These calculated values have been blurred a little, so none is exact

| Formula | Space group | System | Theory | Remark | Result |
|---|---|---|---|---|---|
| alpha-Al2O3 | R-3c | N–C complex (NO–CAl) | approximate HSE06 | C_Al–N_O(-4) has rearranged away from the named sites; C_Al–N_O(-4) may not be converged; the host may rearrange around C_Al–N_O(-4); the host may rearrange around C_Al(-3) | binding energy (positive if they attract) (C_Al(-3) + N_O(-1) → C_Al–N_O(-4)) -0.8 eV |
| diamond cubic Si | Fd-3m | O–B complex (O(i)–B(Si)) | approximate HSE06 | - | binding energy (positive if they attract) (between neutral defects) -0.22 eV |
| zinc-blende BN | - | P(i) migration, 1- charge state | approximate r2SCAN | The r2SCAN search in the smaller supercell gave a path whose top lies 0.3 eV above this path's highest saddle in that same cell | migration barrier (in all three dimensions) 5.71 eV |
| rutile TiO2 | - | vacancy-mediated Ga diffusion on the Ti sublattice, 5- charge state | approximate r2SCAN | The guest and the vacancy have formal charges of one sign, so they may repel, and be kept together only by the definition | migration barrier (within the (0 0 1) plane) 1.38 eV |
| 2H-WS2 | P63/mmc | H–Cl complex (H(i)–Cl(S)) | approximate HSE06 | - | binding energy (positive if they attract) (Cl_S(0) + H_i(0) → Cl_S–H_i(0)) 1.56 eV |
| wurtzite AlN | - | Y–Ca complex (YAl–CaAl) | approximate HSE06 | - | transition level above valence band (+1/0) 0.1 eV |
| rutile SnO2 | - | Br(i) migration, 1+ charge state | approximate HSE06 | - | migration barrier (along [0 0 1]) 0.91 eV |
| zinc-blende AlAs | - | vacancy-mediated Hf diffusion on the Al sublattice, 2- charge state | approximate r2SCAN | - | migration barrier (in all three dimensions) 1.48 eV |
| bcc W | - | vacancy-mediated Ag diffusion on the W sublattice | approximate r2SCAN | - | migration barrier (in all three dimensions) 2.44 eV |
| baddeleyite-type HfO2 | - | vacancy–S complex (VO–SO) | approximate HSE06 | a level of S_O–v_O may be missing | transition level above valence band (0/-2) 5.37 eV |
| hexagonal La2O3 | P-3m1 | Si on La's site next to a vacancy of O | approximate HSE06 | - | transition level above valence band (+3/+2) 3.32 eV |
| β-Ga2O3 | C2/m | H–C complex (H(i)–C(O)) | approximate HSE06 | - | binding energy (positive if they attract) (Fermi level at the conduction band's bottom) 2.3 eV |